ML estimates for known or invented materials (not first-principles results):

GeMgNa<sub>2</sub>S<sub>4</sub> [I-42m] was studied in ML-r²SCAN, where its maximum longitudinal piezoelectric stress coefficient equals 0.51 C/m².